Estimated by a model fitted to DFT

Crystal  Theory  Remark  Work of separation [J/m²]
Mo(100) grown on TmNiSb(110)  estimated r²SCAN+rVV10  this method failed a lab check: work of separation  3.17
WSi2(001) grown on InNbO4(010)  estimated r²SCAN+rVV10  this method failed a lab check: work of separation  2.07
P-6m2 WN(10-10) on Pbcn V2C(110)  estimated r²SCAN+rVV10  -  3.79
trigonal GeO2(10-10) grown on tetragonal ZrO2(001)  estimated r²SCAN+rVV10  -  2.13
P63/mmc Pr(0001) on P-6m2 MoC(11-20)  estimated r²SCAN+rVV10  -  3.32
ZrN(100) grown on V3Ge(110)  estimated r²SCAN+rVV10  -  3.87
LaPt2(111) grown on Co2MnSi(211)  estimated r²SCAN+rVV10  -  3.05
Zr5Te6(11-20) grown on Mo3Ga(100)  estimated r²SCAN+rVV10  -  3
WC(10-11) grown on cubic LaAlO3(100)  estimated r²SCAN+rVV10  this method failed a lab check: work of separation  2.39
I-42d CaGeN2(001) on P4/nmm SmSF(001)  estimated r²SCAN+rVV10  -  1.44
Pm-3m HfRu(110) on P-3m1 BaMg2As2(10-11)  estimated r²SCAN+rVV10  this method failed a lab check: work of separation  1.44
Ni3Ge(111) grown on LiCoO2(0001)  estimated r²SCAN+rVV10  this method failed a lab check: work of separation  0.96
I41md NbP(001) on Fm-3m TbN(100)  estimated r²SCAN+rVV10  this method failed a lab check: work of separation  3.81
LaPd3(111) grown on PdCoO2(01-12)  estimated r²SCAN+rVV10  -  2.17
Ta2C(0001) grown on CdGeAs2(110)  estimated r²SCAN+rVV10  this method failed a lab check: work of separation  3.14
P63mc Ru7B3(10-10) on P-3m1 Ta2C(10-10)  estimated r²SCAN+rVV10  -  6.03